Surrogate-model predictions

ML-predicted r2SCAN+rVV10 predicts that Mo3Al2C(100) [P4_132] on top of FeBO3(10-14) [R-3c] (remark: this method failed a lab check: work of separation) has a work of interfacial separation of 1.96 J m-2.

ML-predicted r2SCAN+rVV10 gives Co2FeGa(100) [Fm-3m] on top of MgAl2O4(100) [Fd-3m] (remark: this method failed a lab check: work of separation) a work of interfacial separation of 2.43 J m-2.

ML-predicted r2SCAN+rVV10 gives Fm-3m Ir2P(110) on R-3m Bi3Se4(0001) a work of interfacial separation of 1.54 J m-2.

ML-predicted r2SCAN+rVV10 gives LiZn(100) [Fd-3m] on top of Ga2O3(100) [C2/m] (remark: this method failed a lab check: work of separation) a work of interfacial separation of 1.23 J m-2.

ML-predicted r2SCAN+rVV10 predicts that SrAgP(10-10) [P6_3/mmc] on top of SnS(100) [Pnma] has a work of interfacial separation of 0.61 J m-2.

ML-predicted r2SCAN+rVV10 gives In(101) [I4/mmm] on top of Mg2Ge(110) [Fm-3m] (remark: this method failed a lab check: work of separation) a work of interfacial separation of 1.04 J m-2.

ML-predicted r2SCAN+rVV10 gives InGa3N4(010) [Cm] [wurtzite (11-20)] on top of ZnAl2Se4(100) [I-4] a work of interfacial separation of 0.57 J m-2.

ML-predicted r2SCAN+rVV10 predicts that MoC(11-20) [P-6m2] on top of CuGaS2(103) [I-42d] (remark: this method failed a lab check: work of separation) has a work of interfacial separation of 2.48 J m-2.

ML-predicted r2SCAN+rVV10 gives Zr2Ni(101) [I4/mcm] on top of ScSe(100) [Fm-3m] a work of interfacial separation of 1.58 J m-2.

ML-predicted r2SCAN+rVV10 gives K(110) on Ga2O3(010) (β-gallia structure) (remark: this method failed a lab check: a work of adhesion's change between two substrates) a work of separation (WoS) of 1.5 J m-2.

ML-predicted r2SCAN+rVV10 predicts that Fm-3m Ni(111) on R-3m RbTmS2(10-11) (remark: this method failed a lab check: work of separation) has a work of interfacial separation of 1.15 J m-2.

ML-predicted r2SCAN+rVV10 predicts that P63/mmc Pt2Si3(10-10) on Pnma ZrPtGe(100) has a work of interfacial separation of 3.52 J m-2.